# Approximate values from a learned model for materials that may not exist

crystal  symmetry  theory  remark  result
OsTa/amorphous Al2O3 stack, with 4.5 interfacial O atoms per nm²  -  ML-r2SCAN  a learned potential made the glass; this method failed a lab check  effective work function 4.48 eV
Gd3GaO6(110) on Si(110)  -  ML-r²SCAN+rVV10 with HSE06 band edges  4f levels left out  valence offset (film less substrate) -3.22 eV
AuSrS2Ge  C2/c, No. 15  ML-r2SCAN  -  predicted band gap 0.24 eV
NaCl(110) on V2O5(100) (C2/c)  -  ML-r²SCAN+rVV10 with HSE06 band edges  -  valence offset (film less substrate) 0.76 eV